ZnInFeO4 [Cmcm], neutral In vacancy, In-rich; ML-r²SCAN; defect formation energy 7.60 eV
MDH [P-1], neutral missing oxygen atom ($\mathrm{V_{O}}$), O-rich chemical potentials; ML-r²SCAN; defect formation energy 4.01 eV
SrCa$_{7}$Mg$_{4}$Cr$_{4}$O$_{24}$ [Pna2$_{1}$], neutral missing oxygen atom ($\mathrm{V_{O}}$), O-rich chemical potentials; ML-r²SCAN; defect formation energy 0.85 eV
KPdZrF$_{7}$ [Pnna], neutral missing zirconium atom ($\mathrm{V_{Zr}}$), Zr-rich chemical potentials; ML-r²SCAN; defect formation energy 15.24 eV
HfSnO4 [I41/a], neutral Hf vacancy, Hf-rich; ML-r²SCAN; defect formation energy 16.49 eV
Ti$_{4}$Nb$_{3}$Rh [Pmmm], neutral missing titanium atom ($\mathrm{V_{Ti}}$), Ti-rich chemical potentials; ML-r²SCAN; defect formation energy 2.27 eV
Ra$_{4}$Gd$_{2}$NbVO$_{12}$ [P1], neutral missing oxygen atom ($\mathrm{Va_{O}}$), O-rich chemical potentials; ML-r2SCAN+U; defect formation energy 4.11 eV
KZn2InS4 [I-42m], neutral V_S, under sulfur-rich conditions; ML-r²SCAN; defect formation energy 2.50 eV
MgTe [Fm-3m], neutral Mg vacancy, Mg-rich; ML-r2SCAN+rVV10; defect formation energy 3.32 eV
NaSrSiSn4Pd2Pt [#6], neutral strontium vacancy, under strontium-rich conditions; ML-LDA; defect formation energy 3.43 eV
SbSiO(PO4)2 [P4/ncc], neutral O vacancy, O-rich; ML-r2SCAN+U; defect formation energy 2.03 eV
Ni4Nb2S9 [Pbcn], neutral S vacancy, S-rich; ML-r2SCAN+rVV10; defect formation energy 2.05 eV
NaBaHfWO$_{6}$ [Cmmm], neutral missing oxygen atom ($\mathrm{V_{O}}$), O-rich chemical potentials; ML-r²SCAN; defect formation energy 6.25 eV
ErFeB4 [Pbam], neutral B vacancy, B-rich; ML-r²SCAN; defect formation energy 2.27 eV
HfMg2ZrCu2Pt2 [P4/nmm], neutral Zr vacancy, Zr-rich; ML-r²SCAN; defect formation energy 1.96 eV
CaY$_{3}$CuAl$_{3}$Si$_{4}$ [C2/m], neutral missing copper atom ($\mathrm{V_{Cu}}$), Cu-rich chemical potentials; ML-r²SCAN; defect formation energy 1.31 eV
LiInTe2 [Pna21], neutral Te vacancy, Te-rich; ML-r2SCAN+rVV10; defect formation energy 2.14 eV
Ba$_{14}$In$_{5}$Cu$_{3}$N$_{6}$ [Pmmn], neutral missing nitrogen atom ($\mathrm{V_{N}}$), N-rich chemical potentials; ML-r2SCAN+rVV10; defect formation energy 1.35 eV
Mn$_{6}$InO$_{8}$ [Fm-3m], neutral missing indium atom ($\mathrm{V_{In}}$), In-rich chemical potentials; ML-r²SCAN; defect formation energy 3.15 eV
Sc$_{5}$In$_{2}$CoB$_{10}$ [F-43m], neutral missing boron atom ($\mathrm{V_{B}}$), B-rich chemical potentials; ML-r²SCAN; defect formation energy 1.52 eV
La$_{4}$InGaAg$_{7}$ [F222], neutral missing indium atom ($\mathrm{V_{In}}$), In-rich chemical potentials; ML-r²SCAN; defect formation energy 1.90 eV
CaAu [Cmcm], neutral Ca vacancy, Ca-rich; ML-r²SCAN; defect formation energy 2.37 eV
cadmium metasilicate [R3c], neutral missing silicon atom ($\mathrm{V_{Si}}$), Si-rich chemical potentials; ML-r²SCAN; defect formation energy 12.41 eV
Hf$_{5}$Ta$_{3}$O$_{12}$ [P1], neutral missing oxygen atom ($\mathrm{V_{O}}$), O-rich chemical potentials; ML-r²SCAN; defect formation energy 5.94 eV
Sr$_{2}$Sc$_{2}$Se$_{5}$ [Cmc2$_{1}$], neutral missing scandium atom ($\mathrm{V_{Sc}}$), Sc-rich chemical potentials; ML-r²SCAN; defect formation energy 6.85 eV
AlTi$_{2}$N$_{3}$ [R3m], neutral missing nitrogen atom ($\mathrm{V_{N}}$), N-rich chemical potentials; ML-r²SCAN; defect formation energy 3.06 eV
BaPdSc$_{3}$ [I4mm], neutral missing palladium atom ($\mathrm{V_{Pd}}$), Pd-rich chemical potentials; ML-r²SCAN; defect formation energy 2.51 eV
CaLu$_{2}$O$_{4}$ [Fd-3m], neutral missing lutetium atom ($\mathrm{V_{Lu}}$), Lu-rich chemical potentials; ML-r²SCAN; defect formation energy 13.92 eV
KNaSeO$_{4}$ [I-4], neutral missing potassium atom ($\mathrm{V_{K}}$), K-rich chemical potentials; ML-r²SCAN; defect formation energy 6.00 eV
trimagnesium dibismuthide [R-3], neutral missing bismuth atom ($\mathrm{V_{Bi}}$), Bi-rich chemical potentials; ML-r2SCAN+rVV10; defect formation energy 2.47 eV
Ti$_{5}$InAl$_{4}$ [P4/m], neutral missing aluminum atom ($\mathrm{V_{Al}}$), Al-rich chemical potentials; ML-r²SCAN; defect formation energy 2.66 eV
ScInS$_{3}$ [C2/m], neutral missing sulfur atom ($\mathrm{V_{S}}$), S-rich chemical potentials; ML-r2SCAN+rVV10; defect formation energy 2.07 eV